Crystal  Symmetry  Method  Remark  Result
amorphous As5Ge48Se7Ta40  -  ML-r²SCAN  a learned potential made the glass  total dielectric constant (electronic + ionic) 19.1
Na2Sr2YTlI12  C222  ML-r2SCAN+rVV10  -  valence-band hole effective mass 1.66 m_0